Surrogate-model predictions

4H-silicon carbide (#186), (O_i–W_Si) defect complex by surrogate DFT-HSE06 -> binding energy E_b for (W_Si–O_i)^+1 from W_Si^+1 + O_i^0 (energy cost of separating the pair) 0.8 eV
monoclinic hafnia (#14), (Fe_Hf–Ag_Hf) defect complex by estimated DFT-HSE06 -> binding energy E_b for (Ag_Hf–Fe_Hf)^-5 from Ag_Hf^-3 + Fe_Hf^-2 (energy cost of separating the pair) -1.06 eV
monoclinic zirconium dioxide (#14), (Na_i–I_O) defect complex by surrogate DFT-HSE06 (remark: shallow levels aren't counted) -> charge-state transition level (+5/+4) referenced to the VBM 0.11 eV
diamond cubic silicon, (Cr_i–Pd_Si) defect complex by ML-predicted DFT-HSE06 -> binding energy E_b for E_F = E_v + E_g/2 (energy cost of separating the pair) 1.07 eV